# Neural-network predictions for materials that may not exist (not simulated directly)

Calculations on HoGa9Ni6Ge6Rh [Cmmm] with ML-r2SCAN meta-GGA yield an elastic shear modulus of 52 GPa.
With ML-r2SCAN with HSE06's shift, we obtain for non-crystalline TeO2–BaO (59 mol% TeO2, 41 mol% BaO) (remark: a learned potential made the glass; this method failed a lab check) a predicted Tauc gap of 3.81 eV.
With ML-HSE06 hybrid DFT, we obtain for non-crystalline MgO–Al2O3–TiO2–Ga2O3 (78.9 mol% MgO, 10.9 mol% Al2O3, 6.9 mol% TiO2, 3.4 mol% Ga2O3) (remark: a learned potential made the glass) a predicted bandgap with tail states of 4.55 eV.
Calculations on amorphous Sb28Ge9Se53Te10 with ML-r2SCAN with HSE06's shift (remark: a learned potential made the glass; this method failed a lab check) yield a predicted Tauc gap of 1.35 eV.
With ML-r2SCAN on a learned potential's paths, we obtain for v_In migration in Sr2InRuO6 [Cm] (ion charge: 2, path: the easiest) a diffusion barrier of 2.22 eV.
Calculations on K7RbZr3In2I16Cl6 [P1] with ML-r2SCAN+rVV10 yield a hole mass of 2.30 m₀.
Calculations on Al4As2O3 [Imm2] with ML-r2SCAN meta-GGA yield a bulk modulus K of 80 GPa.
Calculations on Ca3Mg2As2S2 [P21/c] with ML-r2SCANh yield a clamped-ion dielectric permittivity ε(∞) of 6.00.
Calculations on Sn on Bi's site in In4BiAsP6 [Imm2] with ML-HSE06 hybrid DFT (remark: further charges may be stable) yield an acceptor level (-/0) above Ev of 0.19 eV.
With ML-r2SCAN with HSE06 band edges, we obtain for Cl at the C position (Cl_C) in MgAl2C2 [P-3m1] (remark: further charges may be stable) a donor level (0/+) above Ev of 2.53 eV.
Calculations on Ca6YRu8 [Fm-3m] with ML-r2SCAN+rVV10 yield an elastic shear modulus of 31.8 GPa.
Calculations on LaSc2Al4Si2Pd7 [R3] with ML-r2SCAN meta-GGA yield a plasma frequency of 2.80 eV.
With ML-r2SCAN meta-GGA, we obtain for non-crystalline SnO2–Al2O3–Ga2O3–ZrO2 (74.3 mol% SnO2, 16.8 mol% Al2O3, 3 mol% Ga2O3, 6 mol% ZrO2) (remark: a learned potential made the glass) a static dielectric constant of 13.4.
With ML-HSE06 + SOC, we obtain for the AlSb0.6875As0.3125–Ga0.0625Al0.9375Sb heterointerface grown on In0.25Al0.75As(001) (remark: this method failed a lab check) a valence-band edge of AlAs0.3125Sb0.6875 above that of Al0.9375Ga0.0625Sb of -0.31 eV.
With ML-r2SCAN meta-GGA, we obtain for SmVW2O8 [P-1] a static dielectric constant ε0 of 19.9.
With ML-r2SCAN+rVV10 with HSE06 band edges, we obtain for an orthorhombic ScAlN2 (010) [wurtzite (10-10)]/orthorhombic As2SO6 (001) stack a valence-band edge of ScAlN2 above that of As2SO6 of 1.15 eV.
Calculations on a (11-26)-oriented surface of Li2Nb4O11 [R-3c] with ML-r2SCAN meta-GGA yield an ionization potential (IP) of 7.46 eV.
With ML-r2SCAN+rVV10, we obtain for Ta(110) on CaSnO3(001) (orthorhombic perovskite structure) (remark: this method failed a lab check) a W_sep of 3.91 J m⁻².
With ML-HSE06 hybrid DFT, we obtain for Sc4V6Pb3W2O30 [P42/mnm] a predicted bandgap of 3.67 eV.
Calculations on SrV6Sb3O18 [C2/m] with ML-r2SCAN meta-GGA yield an E_f of -2.32 eV per atom.
With ML-r2SCAN meta-GGA, we obtain for ZrScAs4 [Pnnm] an elastic shear modulus of 59 GPa.
With ML-r2SCAN meta-GGA, we obtain for a dilute S solute in W [Im-3m] a solution energy relative to the elemental solute of 2.77 eV.
Calculations on Be at the Zn position (Be_Zn) in ZnAlPSe [R3m] with ML-HSE06 hybrid DFT (remark: further charges may be stable) yield a donor level (0/+) above Ev of 0.01 eV.
With ML-r2SCAN with HSE06's shift, we obtain for amorphous Sb7S62Te31 (remark: a learned potential made the glass; this method failed a lab check) a predicted Tauc gap of 0.95 eV.
Calculations on Zn migration by the vacancy mechanism in Cs2ZnSn [Cmcm] (charge: 2, path: the easiest) with ML-r2SCAN on a learned potential's paths yield a diffusion barrier of 0.83 eV.
Calculations on P63/mmc La(0001) on Imma Zn2SnO4(100) [spinel (110)] with ML-r2SCAN+rVV10 (remark: this method failed a lab check) yield a W_sep of 3.65 J m⁻².
With ML-r2SCAN with hybrid band edges, we obtain for the 4H-SiC–a-Ta0.7La0.3O2.2 interface (remark: a learned potential made the glass; this method failed a lab check) a conduction-band edge of Ta0.7La0.3O2.2 above that of 4H-SiC of 0.39 eV.
Calculations on RaLa2ZnO5 [I4/mcm] with ML-r2SCAN+rVV10 yield an elastic shear modulus of 62 GPa.
Calculations on the gallium arsenide–a-Si0.8Nb0.2O1.8N0.2 interface with ML-r2SCAN with hybrid band edges (remark: a learned potential made the glass; this method failed a lab check) yield a conduction-band edge of Si0.8Nb0.2O1.8N0.2 above that of GaAs of 2.00 eV.
With ML-r2SCAN meta-GGA, we obtain for a neutral missing Se atom (v_Se) in Ag2Se (silver selenide) [Pnma] (Se-rich) a ΔEf of 1.52 eV.
With ML-r2SCAN meta-GGA, we obtain for amorphous Sn57Sr43 oxide (remark: a learned potential made the glass) a static dielectric constant of 13.5.
Calculations on Na2Ca3Dy2Cu3F23 [P3m1] with ML-r2SCAN meta-GGA (remark: 4f levels left out) yield a predicted bandgap of 1.47 eV.